Calculated results with some random noise added

With approximate HSE06 hybrid DFT, we obtain for La at the Hf position complexed with an interstitial Cu atom (La_Hf–Cu_i) in m-hafnia a transition level ε(1+/0) measured from the VBM of 2.48 eV.
Calculations on F on O's site next to Li on Ga's site in beta-Ga2O3 (C2/m) with approximate HSE06 hybrid DFT yield a transition level ε(0/1−) measured from the VBM of 0.52 eV.